a-Y0.88Bi0.12O0.98N0.35 was studied in ML-r²SCAN (remark: a learned potential made the glass), where its ε(0) equals 21.1.

a-Ti0.98Ge0.02O0.8N0.8 was studied in ML-r²SCAN (remark: a learned potential made the glass), where its ε(0) equals 36.2.

Within ML-r²SCAN, a-Si0.53Zr0.27Hf0.2O1.19N0.54 (remark: a learned potential made the glass) is found to have an ε(0) of 12.8.

Within ML-r²SCAN, a-La2O3–ZrO2 (44.9 mol% La2O3, 55.1 mol% ZrO2) (remark: a learned potential made the glass) is found to have an ε(0) of 25.3.

amorphous Zn56Si23Ga12In9 oxide was studied in ML-r²SCAN (remark: a learned potential made the glass), where its ε(0) equals 10.4.

a-Co56H44 (mass density 2.042 g cm⁻³) was studied in ML-r²SCAN (remark: a learned potential made the glass), where its ε(0) equals 13.0.

Within ML-r²SCAN, a-PbO–Bi2O3–TeO2–BaO (68.2 mol% PbO, 11.7 mol% Bi2O3, 15.6 mol% TeO2, 4.5 mol% BaO) (remark: a learned potential made the glass) is found to have an ε(0) of 18.9.

amorphous Si96Zr4 oxynitride with 12% N was studied in ML-r²SCAN (remark: a learned potential made the glass), where its ε(0) equals 4.57.

Within ML-r²SCAN, amorphous Hf64Si13Ba12Al11 oxide (remark: a learned potential made the glass) is found to have an ε(0) of 14.4.

Within ML-r²SCAN, amorphous Si59Te28S13 (remark: a learned potential made the glass) is found to have an ε(0) of 11.4.

a-SiO2–Al2O3–ZrO2–Na2O (70.7 mol% SiO2, 15 mol% Al2O3, 9.6 mol% ZrO2, 4.8 mol% Na2O) was studied in ML-r²SCAN (remark: a learned potential made the glass), where its ε(0) equals 5.70.

a-Ta2O5–SiO2–HfO2 (30.7 mol% Ta2O5, 37.9 mol% SiO2, 31.4 mol% HfO2) was studied in ML-r²SCAN (remark: a learned potential made the glass), where its ε(0) equals 11.9.